Estimates for ideal, clean interfaces

film of LiTl (100) on yttrium tetraboride (001) by surrogate r²SCAN+rVV10 => ideal work of separation 2.96 J/m2
film of trititanium aluminide (10-10) on hexagonal niobium nitride (10-10) by surrogate r²SCAN+rVV10 => ideal work of separation 3.94 J/m2
film of 4H silicon carbide (10-10) on Ba₂BiSbO₆ (0001) by surrogate r²SCAN+rVV10 => ideal work of separation 2.06 J/m2
Pm-3m CoAl(100) on I-43m Li3NbO4(100) by surrogate r²SCAN+rVV10 (remark: this method failed a lab check: work of separation) => ideal work of separation 1.76 J/m2